Predictions of a model fitted to DFT for possibly hypothetical materials:

[ML-r²SCAN+rVV10] a-Si0.8B0.2O1.01N0.59 (remark: a learned potential made the glass): volumetric mass density = 2.44 g/cm3